Machine-learning estimates, not calculations

At the ML-predicted HSE06 level, B on C's site next to Pd on C's site in 4H-SiC (P63mc) shows an E<sub>b</sub> (B<sub>C</sub> (q = -1) + Pd<sub>C</sub> (q = +1) ⇌ (B<sub>C</sub>-Pd<sub>C</sub>) (q = 0), isolated defects minus complex) of 0.91 eV.

According to estimated HSE06, the Ti-H pair (Ti<sub>Hf</sub>–H<sub>i</sub>) in monoclinic hafnium oxide (P2<sub>1</sub>/c, #14) has an E<sub>b</sub> (neutral defects, isolated defects minus complex) of 2.28 eV.